These calculated values have been blurred a little, so none is exact.

The entry for an interstitial hydrogen impurity at the film-substrate interface of Si0.5Ge0.5 on Si(001) (sheet concentration of 1.69×10¹⁴ atoms/cm²) (remark: the alloy is an ordered stand-in) records the approximate r2SCAN meta-GGA E(impurity in Si0.5Ge0.5) − E(impurity in Si) as 0.08 eV.
Within the approximate HSE06 hybrid DFT approximation, the dopant energy in bulk Al0.5Ga0.5As relative to bulk GaAs for H as an interstitial at the interface of Al0.5Ga0.5As on GaAs(001) (1.56×10¹⁴ per cm²) takes the value about -0.12 eV.
The approximate HSE06 hybrid DFT value of the E(impurity in Si0.75Ge0.25) − E(impurity in Si) for an interstitial lithium impurity at the film-substrate interface of Si0.75Ge0.25 on Si(110) (sheet concentration of 1.19×10¹⁴ atoms/cm²) (remark: the alloy is an ordered stand-in) is -0.09 eV.
This section concerns substitutional Sb on the As or P site at the In0.5Al0.5As/InP(001) heterointerface (sheet concentration of 1.43×10¹⁴ atoms/cm²), whose dopant energy in bulk In0.5Al0.5As relative to bulk InP in approximate HSE06 hybrid DFT is about 0.1 eV.
For B_Ge or B_Si at the Si0.75Ge0.25/Si(001) interface (sheet concentration of 1.69×10¹⁴ atoms/cm²) (remark: the alloy is an ordered stand-in), we find the approximate r2SCAN meta-GGA E(impurity in Si0.75Ge0.25) − E(impurity in Si) to be -0.1 eV.
For a system consisting of Na as an interstitial at the interface of Si0.5Ge0.5 on Ge(001) (1.55×10¹⁴ per cm²) (remark: the alloy is an ordered stand-in), the approximate r2SCAN meta-GGA E(impurity in Si0.5Ge0.5) − E(impurity in Ge) is about -0.10 eV.
The approximate r2SCAN meta-GGA functional places the dopant energy in bulk Al0.25Ga0.75N relative to bulk GaN for F as an interstitial at the interface of Al0.25Ga0.75N on GaN(0001) (2.85×10¹⁴ per cm²) at -0.06 eV.
